# Neural-network predictions for possibly hypothetical materials (not first-principles results)

ML-r2SCAN meta-GGA run on Hf₃ScN (Pm3̄m) finished: Fermi velocity vF (rms) = 3.12 ×10⁵ m/s
ML-r2SCAN meta-GGA run on MnRhCu (Pnma) finished: cohesive energy Ec = 4.42 eV atom⁻¹
ML-r2SCAN and r2SCAN+rVV10 run on Bi₅NaO₈ (F4̄3m) finished: sub-bandgap reflectance = 0.149
ML-HSE06 hybrid DFT run on Ag₂CuLiS₄ (I4̄) finished: ρ_calc = 4.26 g/cm3